Rough figures, taken from calculations and perturbed at random.

The approximate r2SCAN+rVV10 with HSE06 band edges value of the valence offset (film less substrate) for I-42d AgGaS2(101) on F-43m SiGe(110) is -1.7 eV.
Approximate r2SCAN+rVV10 with HSE06 band edges predicts the valence offset (film less substrate) for R-3m AgInO2(01-12) on P42/mnm TiO2(100) to be about 0.93 eV.
For P2/c Lu2WO6(100) on Pnma MoO3(100), we find the approximate r2SCAN+rVV10 with HSE06 band edges valence offset (film less substrate) to be about 1.9 eV.
The predicted valence offset (film less substrate) for Cmc21 Ca3Ti2O7(100) on P63/mmc CuAlO2(10-10), using approximate r2SCAN+rVV10 with HSE06 band edges, is about 0.15 eV.
For Fd-3m La2Zr2O7(110) on P-4m2 CdZnTe2(100) [zincblende (110)], we find the approximate r2SCAN+rVV10 with HSE06 band edges valence offset (film less substrate) to be -2.77 eV.
Method: approximate r2SCAN+rVV10 with HSE06 band edges; property: valence offset (film less substrate); structure: cubic TmNiSb(110) with a cubic CuI(110) overlayer (remark: 4f levels left out); value: -1.3 eV.
The value we adopt for the approximate r2SCAN+rVV10 with HSE06 band edges valence offset (film less substrate) of monoclinic MgMoO₄(110) with a trigonal La₂O₂Se(0001) overlayer is 2.0 eV.
In approximate r2SCAN+rVV10 with HSE06 band edges, the valence offset (film less substrate) associated with P-3m1 Cs2PtC2(11-20) on F-43m BeS(110) is 2.6 eV.
The approximate r2SCAN+rVV10 with HSE06 band edges prediction for the valence offset (film less substrate) of tetragonal Sr₃SiO₅(110) with an orthorhombic PbO(100) overlayer is -0.05 eV.
We consider I-42d CdSnP2(101) on F-43m SiC(110), for which the approximate r2SCAN+rVV10 with HSE06 band edges valence offset (film less substrate) is 1.66 eV.
With approximate r2SCAN+rVV10 with HSE06 band edges, the valence offset (film less substrate) for Cmce P(010) on I41/amd TiO2(101) is 3.62 eV.
Method: approximate r2SCAN+rVV10 with HSE06 band edges; property: valence offset (film less substrate); structure: P21/c ZrO2(110) on C2/m Lu2Si2O7(110); value: about 0.61 eV.
Next is tetragonal Cu₂CdGeSe₄(001) with a tetragonal Ga₂AsP(100) [zincblende (110)] overlayer, where approximate r2SCAN+rVV10 with HSE06 band edges puts the valence offset (film less substrate) at about -0.47 eV.
We report the approximate r2SCAN+rVV10 with HSE06 band edges valence offset (film less substrate) for Ibam SiS2(110) on P-3m1 SnSe2(0001) as about 0.53 eV.
Approximate r2SCAN+rVV10 with HSE06 band edges predicts the valence offset (film less substrate) for tetragonal MgF₂(101) with a rhombohedral LaAlO₃(0001) overlayer to be about 2.7 eV.
